# Machine-learning estimates for materials that may not exist (not simulated directly)

Calculations on a barium stannate (110) (Pm-3m)/lanthanum oxide (0001) (P-3m1) heterostructure, fit 3 with ML-r²SCAN+rVV10 with HSE06 band edges yield a valence band lineup (BaSnO3 measured from La2O3) of -0.89 eV.
With ML-r²SCAN+rVV10 with HSE06 band edges, we obtain for a hafnium germanate (001) (I41/a)/calcium bromide (110) (Pnnm) heterostructure a valence band lineup (HfGeO4 measured from CaBr2) of -1.44 eV.
With ML-r²SCAN+rVV10 with HSE06 band edges, we obtain for a magnesium fluoride (100) (P42/mnm)/boron arsenide (110) (F-43m) heterostructure a valence band lineup (MgF2 measured from BAs) of -6.78 eV.
With ML-r²SCAN+rVV10 with HSE06 band edges, we obtain for a barium fluoride (111) (Fm-3m)/beryllium fluoride (10-11) (P3121) heterostructure a valence band lineup (BaF2 measured from BeF2) of 2.00 eV.
Calculations on a manganese dioxide (110) (P42/mnm)/barium titanate (110) (P4mm) heterostructure with ML-r²SCAN+rVV10 with HSE06 band edges yield a valence band lineup (MnO2 measured from BaTiO3) of 0.20 eV.
Calculations on I-42d MgSiAs2(100) on Pnma LaScO3(001) with ML-r²SCAN+rVV10 with HSE06 band edges yield a valence band lineup (MgSiAs2 measured from LaScO3) of 3.04 eV.
Calculations on a potassium triselenide (100) (Cmc21)/molybdenum diselenide (0001) (P63/mmc) heterostructure with ML-r²SCAN+rVV10 with HSE06 band edges yield a valence band lineup (K2Se3 measured from MoSe2) of -0.27 eV.
With ML-r²SCAN+rVV10 with HSE06 band edges, we obtain for a ScAlN2 (010) (Pmc21) [wurtzite (10-10)]/zirconia (100) (P42/nmc) heterostructure a valence band lineup (ScAlN2 measured from ZrO2) of 1.92 eV.